Values estimated by a neural network for materials that may not exist (not first-principles results)

At the ML-r2SCAN+rVV10 level, amorphous Pb–Al–Zr–O (31.5 at.% Pb, 7.2 at.% Al, 6.3 at.% Zr and 55 at.% O) (remark: a learned potential made the glass) shows a volumetric mass density of 7.21 g/cm³.
At the ML-DFT (r2SCAN) level, a (201) slab of K₂GeTe₄ (Pnma, no. 62) shows an E_vac − E_VBM of 4.40 eV.
According to ML-r2SCAN+rVV10, Ca₃Pb₄S₇ (R3, no. 146) has a formation energy from the elements of -1.42 eV/atom.
At the ML-DFT (r2SCAN) level, the (131) surface of Y2Ni7Sn3 (Cmce) shows a vacuum work function of 4.07 eV.